Surrogate-model predictions

Ce(111)/B-terminated rhombohedral MoB2-type MoB2(0001) interface / ML-r²SCAN+rVV10 (remark: this method has passed no lab check, and failed one on pairs that react) / work of separation 4.2 J/m²
PdSi(111) [Pnma]/PtCoO2(01-12) [R-3m] / ML-r²SCAN+rVV10 / work of separation 2.7 J/m²